These calculated values have been blurred a little, so none is exact

- monoclinic HfO2 (P21/c), C atom occupying an O site next to a vacant O site: approximate HSE06 binding energy when E_F lies at the conduction band's bottom -0.08 eV